1. Co₅Ge₂PdPtRh₂ in P6₃22, interchange of one Pt atom and one Co atom, charge: 0: ML-r²SCAN energy cost of swapping two nearby atoms 0.09 eV
2. TbB₃O₆ in C2/c, (001) face: ML-r²SCAN (remark: 4f levels left out) VBM depth below vacuum 6.84 eV
3. Mg3Al2Se6 in R3, Dy on Al's site, in the growth that favours it most: ML-r2SCAN+rVV10 with HSE06 band edges (remark: further charges may be stable) formation energy ΔEf with the Fermi level at the center of the bandgap 0.94 eV
4. amorphous Hf88Al12 oxynitride with 19% N: ML-r2SCAN+rVV10 (remark: a learned potential made the glass) formation energy per atom (E_form) -3.26 eV per atom